Surrogate-model predictions for materials that may not exist:

Y2ZnSe4 (Pnma) by ML-r2SCAN+rVV10 -> shear modulus 25 GPa